Estimated by a model fitted to DFT

compound & symmetry & case & method & remark & result \\
\hline
o-HfO2 & Pca21 & nearest-neighbour pair of P occupying one Hf site and the Sc-on-Hf substitution & estimated HSE06 & shallow levels aren't counted & thermodynamic +1/0 level above the valence band 0.74 eV \\
SiO2 & - & interstitially diffusing Lu, q = +3, α-quartz & ML-estimated r2SCAN & - & migration barrier 0.66 eV \\
CaF2 & Fm-3m & Cl in place of one F atom paired with K substituting for Ca & ML-estimated HSE06 & shallow levels aren't counted & 0/-1 ionization level above the VBM 2.6 eV \\
β-Si3N4 & P63/m & C on the Si sublattice immediately neighbouring C at a site normally held by Si & estimated HSE06 & - & binding energy, neutral complex from neutral partners 0.48 eV \\
ZrSiO4 & I41/amd & 0 state of mobile interstitial Cu, zircon-type & estimated r2SCAN & - & migration energy 0.13 eV \\
ceria (CeO2) & - & F_O-V_O pair & ML-HSE06 & - & fixed-charge binding energy (q = +1) 0.03 eV \\
SiC & P63mc & substitutional Sc on the Si sublattice diffusing with a Si vacancy with charge +1, 4H & estimated HSE06 & - & hopping barrier for long-range diffusion 5.22 eV \\
CoSi2 & Fm-3m & Zr hopping via vacancies, fluorite-type, on Si's site, paired with a vacancy of Si & ML-estimated r2SCAN & - & migration barrier 2.03 eV \\
Hf0.5Zr0.5O2 in hafnia's polar orthorhombic form, with Hf and Zr in alternate (001) planes & - & Al_Hf-Be_Hf pair & ML-predicted HSE06 & - & complex binding energy, Al_Hf(-1) + Be_Hf(0) → Al_Hf–Be_Hf(-1) 1.21 eV \\
wurtzite ZnO & - & nearest-neighbour pair of substitutional C on the Zn site and a vacancy on the Zn sublattice & ML-predicted HSE06 & shallow levels aren't counted & +2/+1 charge-state transition energy above the VBM 0.09 eV \\
zinc-blende GaP & - & Mn atom at an interstitial site in charge state +2 & ML-estimated r2SCAN & - & energy barrier for diffusion (excluding formation) 0.88 eV \\
zinc-blende InP & F-43m & Ga on the P sublattice immediately neighbouring one Sr atom in place of a host In atom & ML-predicted HSE06 & - & energy lowering upon pairing, Ga_P(0) + Sr_In(-1) → Ga_P–Sr_In(-1) 0.25 eV \\
SrTiO3 & I4/mcm & migration of interstitial As, tetragonal, charge +5 & surrogate HSE06 & - & kinetic barrier to long-range diffusion 1.82 eV \\
cubic Y2O3 & Ia-3 & substitutional Ca on the Y site paired with La at a site normally held by Y at nearest-neighbour distance & ML-HSE06 & - & E_B (neutral) 0.19 eV \\
monoclinic ZrO2 & - & Sr on Zr's site next to interstitial Cu & estimated HSE06 & shallow levels aren't counted & transition level above valence band (-1/-3) 4.89 eV \\
rutile GeO2 & - & complex of substitutional Mo on the Ge sublattice and Zr replacing a Ge atom & ML-predicted HSE06 & - & E_B (neutral) 0.26 eV \\
Si-I & - & complex of an extra Na atom between lattice sites and the Ag_Si substitutional defect at nearest-neighbour separation & estimated HSE06 & shallow levels aren't counted & 0/-1 level relative to the VBM 0.77 eV \\
wurtzite BeO & P63mc & complex of C in place of one Be atom and Cu in place of one Be atom & ML-predicted HSE06 & - & binding energy evaluated at the conduction band's bottom -1.04 eV \\
α-Al2O3 & - & B on Al's site next to Si on Al's site & ML-predicted HSE06 & shallow levels aren't counted & +2/+1 thermodynamic level below the CBM 7.61 eV \\
SiGe, ordered as zinc blende (the real alloy is random) & - & nearest-neighbor pair of a Li interstitial and interstitial H & ML-estimated HSE06 & - & pair binding energy at total charge 0 0.79 eV \\
InGaZnO4 & P2/m & H migration by the interstitial mechanism, ordered crystalline, charge -1 & surrogate r2SCAN & - & migration barrier 1.04 eV \\
CdTe & F-43m & vacancy-assisted Zr on Cd sites (with V_Cd) in charge state -2, zinc-blende & ML-r2SCAN & - & migration energy 1.43 eV \\
2H-WSe2 & P63/mmc & Sc_W-Ta_W pair & ML-predicted HSE06 & shallow levels aren't counted & transition level above valence band (-1/-2) 0.79 eV \\
tungstenite (WS2) & P63/mmc & Mn substituting for W and a single Na interstitial side by side & ML-HSE06 & - & binding energy of the 0 complex 0.6 eV \\
CuAu-I ordered InGaAs2 & P-4m2 & Ba on Ga's site next to interstitial O, an ordered alloy & ML-predicted HSE06 & shallow levels aren't counted & +1/0 thermodynamic level (from VBM) 0.28 eV \\
zinc-blende ZnSe & - & mobile interstitial Ge in charge state -2 & ML-r2SCAN & - & kinetic barrier to long-range diffusion 0.95 eV \\
hexagonal La2O3 & - & nearest-neighbor pair of Ta replacing a La atom and a C_La substitution & ML-estimated HSE06 & shallow levels aren't counted & location of ε(-1/-3) above the valence band edge 4.14 eV \\
bulk 2H-MoS2 & - & K_Mo-O_S complex & surrogate HSE06 & - & association energy for K_Mo(-1) + O_S(0) → K_Mo–O_S(-1) 1.38 eV \\
wurtzite GaN & P63mc & C on N's site next to Y on Ga's site & ML-HSE06 & - & binding energy (positive if they attract) (between neutral defects) 0.18 eV \\
β-Ga2O3 & - & Mn_Ga-Li_i pair & estimated HSE06 & - & E_B (neutral) 2.01 eV \\
bixbyite In2O3 & - & substitutional P on the In sublattice paired with W on the In site & ML-estimated HSE06 & - & binding energy at E_F = the conduction band's bottom 0.88 eV \\
MgO & - & Ag_Mg-V_Mg pair in the -3 charge state, rock-salt & ML-r2SCAN & - & diffusion barrier 1.95 eV \\